# A fitted model's guesses for known or invented materials (not simulated directly)

Zr4ScNb2InO16 [P-3], (0001) surface / ML-r2SCAN / ionization energy 7.64 eV
Ti₂Nb [P3̄m1, #164] / ML-r2SCAN / direction-averaged coefficient of linear thermal expansion (CLTE) at 300 K 7.7 ×10⁻⁶ K⁻¹
scandium nitride (100) (Fm3̄m) covered by sodium iodide (100) (Fm3̄m) / ML-r²SCAN+rVV10 with HSE06 band edges / valence band offset of the film with respect to the substrate -1.93 eV
Cr(110) on Zr-ended CaZrO3(010) (orthorhombic perovskite structure) / ML-r²SCAN+rVV10 (remark: this method failed a lab check) / W_sep 1.92 J m⁻²
NiCu₂Ag₅(201) [Pbam, #55] / ML-RPBE / DFT (RPBE) adsorption energy for N* 1.00 eV
Fr₂MgNiF₆ [P4/mmm, #123] / ML-r²SCAN+U / predicted E_gap 5.01 eV
Ca₂La₂O₅(001) [I4/mmm, #139] / ML-r2SCAN / ionization energy 4.66 eV
Cs₂Te₃ [Cmc2₁, #36], Br substituting for Te / ML-HSE06 (remark: further charges may be stable) / acceptor ionization energy (0/1-) 0.96 eV
monolayer GaS on RhTe2 / ML-r²SCAN+rVV10 with HSE06 band edges (remark: this method failed a lab check) / φBn 1.34 eV
Hf3Ge2 on AlGaN2(000-1) / ML-r²SCAN with HSE06 band edges (remark: this method failed a lab check) / φBn 1.89 eV
Ba₃MgGa₄Pd₄ [P6̄, #174] / ML-r²SCAN+rVV10, from the Fermi surface / ⟨ωp⟩ 3.38 eV
Be₂SnSiAs₄(103) [I4̄, #82] / ML-r2SCAN / E_surf 0.98 J m⁻²
Fr₂AlF₅ [F4̄3m, #216] / ML-r²SCAN+U / electron band mass 0.41 m_0
zinc selenide/Al₀.₂₅Ga₀.₇₅As₀.₄₃₇₅P₀.₅₆₂₅ heterojunction, (001) orientation, at the in-plane lattice constant of GaAs / ML-HSE06 + spin-orbit coupling (remark: this method failed a lab check) / valence band offset of the first layer with respect to the second layer -0.62 eV
Ir₃Cu/hafnium oxide interface / ML-r2SCAN (remark: a learned potential made the glass; this method failed a lab check) / effective workfunction Φ_eff 4.57 eV
Fe2VRh [Fm-3m] / ML-r2SCAN (remark: without LO-TO splitting) / highest optical phonon frequency at Γ 255 cm-1
PbYCuTe3 [Pnma], at 300 K / ML-r2SCAN / phonon thermal conductivity of the isotopically pure crystal 0.53 W/m-K
MgZnPtO₄(210) [P4₁22, #91] / ML-r2SCAN / E_surf 1.85 J m⁻²
β-Al₁.₂₅Ga₀.₇₅O₃/β-Al₀.₅In₀.₂₅Ga₁.₂₅O₃ heterojunction, (2̄01) orientation, at the in-plane lattice constant of β-Al₀.₅Ga₁.₅O₃ / an ML model of a dielectric-dependent hybrid + spin-orbit coupling (remark: this method failed a lab check) / conduction band offset of the second layer with respect to the first layer -0.81 eV
Li6O2Te [Pnma] / ML-r2SCAN / B0 47.4 GPa
Cu₂InAlS₄ [I4̄, #82], S antisite on the Al site, Δμ at the growth limit of lowest defect ΔHf / ML-r²SCAN+rVV10 with HSE06 band edges (remark: further charges may be stable) / formation energy ΔEf with the Fermi level at the center of the bandgap 2.25 eV
NaBaSbSe₃ [P2₁/c, #14] / ML-HSE06 / predicted E_gap 2.23 eV
SrGd₂O₄(001) (Pnma) covered by magnesium oxide (100) (Fm3̄m) / ML-r²SCAN+rVV10 with HSE06 band edges (remark: 4f levels left out) / valence band offset of the film with respect to the substrate -0.22 eV
Li₂ScAlSi₂ [R3m, #160] / ML-r2SCAN / predicted E_gap 0.00 eV